Machine-learning estimates, not calculations

We ran ML-r²SCAN+rVV10 on cubic Pd (100)/orthorhombic TaB (111) and found that its work of separation is 4.97 J/m².
We ran ML-r²SCAN+rVV10 on W (110) [Im$\bar{3}$m]/trigonal CaSb$_{2}$O$_{6}$ (10$\bar{1}$1) (remark: this method failed a lab check: work of separation) and found that its work of separation is 2.74 J/m².
When Fm-3m Au(111) on C2/m NbAs2(001) is calculated with ML-r²SCAN+rVV10, the work of separation is 2.39 J/m².
When trigonal Ta$_{2}$N (0001)/tetragonal CoSn$_{2}$ (110) is calculated with ML-r²SCAN+rVV10, the work of separation is 3.9 J/m².
We ran ML-r²SCAN+rVV10 on rhombohedral PtCoO$_{2}$ (01$\bar{1}$2)/cubic LaPd$_{3}$ (111) and found that its work of separation is 2.19 J/m².
When cubic TiIr$_{3}$ (111)/tetragonal Mo$_{5}$Ge$_{3}$ (101) is calculated with ML-r²SCAN+rVV10, the work of separation is 4.78 J/m².
We ran ML-r²SCAN+rVV10 on cubic NbC (100)/orthorhombic InBr (110) (remark: this method failed a lab check: work of separation) and found that its work of separation is 0.55 J/m².
When cubic HoTe (100)/monoclinic ScNbO$_{4}$ (110) is calculated with ML-r²SCAN+rVV10 (remark: this method failed a lab check: work of separation), the work of separation is 1.02 J/m².
We ran ML-r²SCAN+rVV10 on tetragonal Nb$_{21}$S$_{8}$ (100)/monoclinic TaAs$_{2}$ (20$\bar{1}$) and found that its work of separation is 2.69 J/m².
We ran ML-r²SCAN+rVV10 on the Ca (111)–OsB$_{2}$ (110) interface (remark: this method has passed no lab check, and failed one on pairs that react) and found that its work of separation is 2.68 J/m².
When orthorhombic Nb$_{2}$B$_{3}$ (010)/rhombohedral Y$_{2}$C (10$\bar{1}$4) is calculated with ML-r²SCAN+rVV10, the work of separation is 2.68 J/m².
When R-3m LiPb(10-11) on Pmc21 InGaN2(100) [wurtzite (11-20)] is calculated with ML-r²SCAN+rVV10 (remark: this method failed a lab check: work of separation), the work of separation is 1.85 J/m².
We ran ML-r²SCAN+rVV10 on tetragonal SrCu$_{2}$O$_{2}$ (101)/cubic Na$_{2}$Se (111) and found that its work of separation is 0.62 J/m².
We ran ML-r²SCAN+rVV10 on cubic Co$_{2}$MnSi (110)/cubic KMgF$_{3}$ (110) (remark: this method failed a lab check: work of separation) and found that its work of separation is 0.64 J/m².
We ran ML-r²SCAN+rVV10 on hexagonal Hf$_{2}$S (0001)/tetragonal CoPt (101) and found that its work of separation is 4.62 J/m².
We ran ML-r²SCAN+rVV10 on TaN (10$\bar{1}$1) [P$\bar{6}$m2]/orthorhombic Rb$_{2}$S$_{3}$ (010) (remark: this method failed a lab check: work of separation) and found that its work of separation is 3.22 J/m².